Machine-learning estimates, not calculations

When a zinc oxide (0001)A/YNiSb(110) junction is calculated with ML-r²SCAN+rVV10, the ideal work of separation is 2.43 J/m². We ran ML-r²SCAN+rVV10 on a Pt2Si3(10-10)/titanium disilicide (111) (Fddd) junction and found that its ideal work of separation is 2.34 J/m². When a molybdenum monocarbide (11-20)/tantalum dioxide (101) junction is calculated with ML-r²SCAN+rVV10, the ideal work of separation is 4.07 J/m². We ran ML-r²SCAN+rVV10 on a samarium oxysulfide (01-11)/platinum(II) sulfide (112) junction and found that its ideal work of separation is 1.04 J/m². We ran ML-r²SCAN+rVV10 on a platinum(110)/platinum silicide (100) junction and found that its ideal work of separation is 4.4 J/m². When a hafnium diboride (11-20)/titanium trialuminide (001) junction is calculated with ML-r²SCAN+rVV10, the ideal work of separation is 4.19 J/m². When a hexagonal yttrium disilicide (10-11)/CuAu(110) junction is calculated with ML-r²SCAN+rVV10, the ideal work of separation is 2.44 J/m². We ran ML-r²SCAN+rVV10 on Fd-3m NdMg2(111) on Fm-3m InTe(100) and found that its ideal work of separation is 1.84 J/m².